Compound  Space group  Theory  Remark  Result
hexagonal Hf (10-10) contact to rhombohedral Sr3P2O8 (0001)  -  ML-r²SCAN+rVV10 with HSE06 band edges  this method failed a lab check  ΦBn 2.44 eV
orthorhombic strontium oxide SrO2(101) surface  Pnma  ML-r²SCAN+rVV10  -  surface energy σ 0.77 J/m^2